Crystal & Method & Remark & Young modulus [GPa] \\
\hline
amorphous 48.8ZnO-16.3Ga2O3-25.6HfO2-9.3SnO2 (mol%) & ML-r2SCAN+rVV10 & a learned potential made the glass & 113 \\
amorphous Al73La22Ta5 oxide & ML-r2SCAN+rVV10 & a learned potential made the glass & 118 \\